Be3Zn3Te7As4S5 in P-1 | ML-r2SCAN+rVV10 | energy of formation: -0.44 eV/atom